Values estimated by a neural network for real and hypothetical materials

Calculations on hexagonal Sc-Rh-Au compound Sc3Rh2Au3 (P-62m, hexagonal) with ML-r²SCAN yield a shear modulus μ of 45.0 GPa.

Calculations on Rb3PmSe3 (P21/m) with ML-HSE06 (remark: 4f levels left out) yield a predicted E_gap of 2.74 eV.

With ML-r²SCAN with HSE06's shift, we obtain for Zr-Si-Ta-O glass (cation ratio Zr:Si:Ta = 67:24:9) (remark: a learned potential made the glass; this method failed a lab check) a predicted Tauc gap energy ET of 5.16 eV.

Calculations on the (001) surface of KBaGdO4 (Pnma) (from the bulk band edges) with ML-HSE06 yield a valence band maximum below the vacuum level of 3.81 eV.

Calculations on neutral V(Se) in orthorhombic yttrium magnesium nickel selenide (Y2MgNiSe5) (Cmc21, orthorhombic) (Se-rich) with ML-r²SCAN yield a formation enthalpy of 2.15 eV.

With ML-DD-RSH-CAM, we obtain for Bi vacancy in Cs3Ge8Bi (Imm2) (remark: further charges may be stable) a donor level (+1/0) above Ev of 0.77 eV.

Calculations on the NbRh3/Ga2AsP(001) contact with ML-r²SCAN yield a γ_int of 0.42 J/m^2.

With ML-r²SCAN, we obtain for neutral V(Si) in rhombohedral silicon ditelluride (R-3m, rhombohedral) (Si-rich) a formation enthalpy of 1.01 eV.